Learned estimates of DFT results (not simulated directly).

Sc dissolved in Co (hcp) at 900 K
functional: ML-r2SCAN meta-GGA
free energy of grain boundary segregation: -0.7 eV

In dissolved in Co (hcp) at 500 K
functional: ML-r2SCAN meta-GGA
free energy of grain boundary segregation: -0.6 eV

tantalum containing dissolved gold at 500 kelvin
functional: ML-r2SCAN meta-GGA
free energy of grain boundary segregation: -0.6 eV

B dissolved in Co (hcp) at 700 K
functional: ML-r2SCAN meta-GGA
free energy of grain boundary segregation: -1.3 eV